# Output of a DFT surrogate for possibly hypothetical materials (not simulated directly)

Na7Si2AgTe8 (P-43m, #215) was studied in ML-DFT-HSE06, where its estimated band gap equals 1.97 eV. Within ML-HSE06 on a learned potential's paths, Cu migration by the vacancy mechanism in BaCuScSe3 (Cmcm) (charge: 1, path: the easiest) is found to have a migration barrier of 1.58 eV.